Estimated by a model fitted to DFT

## Ag (111)/cubic CuI (111)B stack
surrogate r2SCAN+rVV10 results
remark: this method failed a lab check: work of separation
work of separation W<sub>sep</sub>: 0.57 J m⁻²